Compound & Space group & Functional & Remark & Result \\
\hline
amorphous Se0.58Te0.31Sb0.07Si0.04 & - & ML-r2SCAN+D3 & a learned potential made the glass & predicted band gap excluding tail states 1.12 eV \\
Hf1 Na4 O8 Se2 Ti1 & P2/m & ML-r2SCAN+U & - & shear modulus of elasticity 40.4 GPa \\